# Properties predicted by machine learning for real and hypothetical materials (not first-principles results)

Calculations on ZnScInS$_{3}$ in Cmcm, No. 63 with ML-HSE06 with spin-orbit coupling where it matters, over all directions yield an average electron effective mass of 0.8 mₑ. With ML-r2SCAN+rVV10 with HSE06 band edges, we obtain for I$\bar{4}$ Hg$_{2}$GeSe$_{4}$(001) with a Fm$\bar{3}$m rubidium bromide (110) overlayer a valence band offset E$_{v}$(RbBr) − E$_{v}$(Hg$_{2}$GeSe$_{4}$) of -1.5 eV. With ML-r²SCAN, we obtain for Cu alloyed with Fe (T = 800 K) a ΔG$_{seg}$ (bulk → GB) of -0.1 eV. Calculations on La$_{6}$Ir$_{2}$Hg in P$\bar{3}$1m, No. 162 with ML-r²SCAN yield a bulk modulus B$_{0}$ of 38 GPa. Calculations on Ca$_{2}$La$_{2}$N$_{3}$F in P4/mmm, No. 123 with ML-r²SCAN yield an estimated E$_{g}$ of 0.5 eV. With ML-r²SCAN, we obtain for the (401) face of C$_{2}$H$_{12}$BI$_{3}$N$_{2}$ in P2$_{1}$/m, No. 11 a γ$_{surf}$ of 0.1 J m⁻². Calculations on the junction between lanthanum scandate and sodium tantalate on a (001) YLuO$_{3}$ substrate with an ML model of a dielectric-dependent hybrid with spin–orbit coupling (remark: this method failed a lab check) yield a valence band offset E$_{v}$(LaScO$_{3}$) − E$_{v}$(NaTaO$_{3}$) of 0.0 eV. Calculations on CsRb2Y6N3F24 in C2/m (at 300 K) with ML-r2SCAN+U yield an isotopically pure κ$_{ph}$ of 1.3 W/(m K). Calculations on an iridium oxide contact to β-Ga$_{2}$O$_{3}$(010) with ML-r2SCAN with HSE06 band edges (remark: this method failed a lab check) yield an n-type SBH of 1.4 eV. Calculations on La$_{2}$MgO$_{4}$ in I4/mmm, No. 139 with ML-r²SCAN (remark: without LO-TO splitting) yield a highest-frequency Γ mode without LO–TO splitting of 648 cm-1. With ML-r2SCAN+rVV10, we obtain for P$\bar{4}$m2 InGaAs$_{2}$(100) [zincblende (110)] on Fm$\bar{3}$m sodium telluride (111) (remark: this method failed a lab check) an interfacial work of separation of 0.3 J m⁻². With ML-r²SCAN, we obtain for IrAuZn in P4/nmm, No. 129 a free-carrier plasma frequency of 5.5 eV. Calculations on the (001) face of rutile OsO$_{2}$ with ML-r2SCAN+rVV10 yield a γ$_{surf}$ of 2.2 J m⁻². Calculations on Na3LaBi2Se6 in P1 with ML-r²SCAN yield a static ε$_{r}$ of 31. Calculations on Hf$_{3}$FN in Cmcm, No. 63 with ML-r²SCAN yield an estimated E$_{g}$ of 0.0 eV. With ML-HSE06 with spin–orbit coupling, we obtain for the junction between InAlP (68.75% In) and AlGaAs (43.75% Al) on a (001) GaAs substrate (remark: this method failed a lab check) a valence band offset E$_{v}$(In$_{0.6875}$Al$_{0.3125}$P) − E$_{v}$(Al$_{0.4375}$Ga$_{0.5625}$As) of -0.3 eV. Calculations on Be on B's site in BVO4 in I-4 with ML-HSE06 (remark: further charges may be stable) yield an acceptor level (−1/0) above E$_{v}$ of 0.9 eV. Calculations on Li$_{2}$S$_{2}$O$_{6}$·2H$_{2}$O in Pnma, No. 62 with ML-r2SCAN+rVV10 yield a formation energy per atom of -1.5 eV atom⁻¹. Calculations on a neutral Os vacancy in Hf2OsCd in P4/nmm (Os-rich) with ML-GGA-PBEsol yield a formation energy of 2.7 eV. With ML-r2SCAN with HSE06's shift, we obtain for melt-quenched amorphous Ag$_{7}$Te$_{93}$ (remark: a learned potential made the glass; this method failed a lab check) an estimated optical band gap E$_{g}$ from the Tauc plot of 0.3 eV. Calculations on a neutral Pt vacancy in YZr2Pt2AuSb4 in I-42d (Pt-rich) with ML-r²SCAN yield a formation energy of 2.6 eV. Calculations on NaAuIn$_{2}$Se$_{4}$ in Fmm2, No. 42 with ML-r²SCAN yield an effective mass (holes) of 0.9 mₑ. Calculations on melt-quenched amorphous (B$_{2}$O$_{3}$)$_{0.395}$(Y$_{2}$O$_{3}$)$_{0.36}$(HfO$_{2}$)$_{0.246}$ with ML-r2SCAN+rVV10 (remark: a learned potential made the glass) yield an E of 98 GPa. Calculations on melt-quenched amorphous Hf$_{0.42}$Si$_{0.3}$Zr$_{0.28}$O$_{0.858}$N$_{0.761}$ with ML-r2SCAN with HSE06's shift (remark: a learned potential made the glass; this method failed a lab check) yield an estimated optical band gap E$_{g}$ from the Tauc plot of 3.5 eV. Calculations on the 4H-SiC/a-Ti$_{0.8}$Sr$_{0.2}$O$_{1.31}$N$_{0.33}$ interface with ML-r2SCAN with hybrid band edges (remark: a learned potential made the glass; this method failed a lab check) yield a conduction band offset E$_{c}$(Ti$_{0.8}$Sr$_{0.2}$O$_{1.31}$N$_{0.33}$) − E$_{c}$(4H-SiC) of -0.6 eV. With ML-r2SCAN on a learned potential's paths, we obtain for Ga vacancy migration in TiCo$_{6}$Ga in P422, No. 89 (path: the easiest) a migration barrier of 1.2 eV. With ML-r2SCAN+rVV10, we obtain for CuTaPO$_{5}$ in P$\bar{1}$, No. 2 an effective mass (holes) of 10 mₑ. Calculations on Mn$_{3}$Ge in Fm$\bar{3}$m, No. 225 with ML-r²SCAN yield a free-carrier plasma frequency of 4.0 eV. With ML-r2SCAN with HSE06 band edges, we obtain for a NbPd$_{3}$ contact to germanium(111) (remark: this method failed a lab check) an n-type SBH of 0.6 eV. With ML-r²SCAN, we obtain for melt-quenched amorphous (In$_{2}$O$_{3}$)$_{0.441}$(Ga$_{2}$O$_{3}$)$_{0.254}$(ZnO)$_{0.305}$ (remark: a learned potential made the glass) a static dielectric constant of 14. With ML-r²SCAN, we obtain for the (107) surface of La3Co4Ge4 in Immm an O adsorption energy (r2SCAN) of -1.7 eV. With ML-r2SCAN+rVV10, we obtain for amorphous C45Zr22H19N14 at 2.638 g/cm³ (remark: a learned potential made the glass) an E of 257 GPa.